Surrogate-model predictions

[ML-estimated r²SCAN+rVV10] hexagonal La (0001) deposited on hexagonal Hf2S (10-12): work of separation (WoS) = 2.46 J/m²